Task: estimate the ML-r²SCAN+rVV10 result for non-crystalline 66.4In2O3-22.4SiO2-6Ga2O3-5.2HfO2 (mol%) (remark: a learned potential made the glass).
Answer: density 6.33 g/cm³

Q: What does ML-r²SCAN+rVV10 give for NiAl (110) on a BaSO4 (001) substrate (remark: this method failed a lab check)?
A: The work of separation is 0.45 J/m².

Q: What does ML-GW (G0W0 from HSE06) give for NbTa5Ra4O18 [Cmcm, no. 63]?
A: The estimated band gap is 1.17 eV.

Task: estimate the ML-r2SCAN result for Al8NbHf3 [P3m1, no. 156].
Answer: estimated band gap 0.00 eV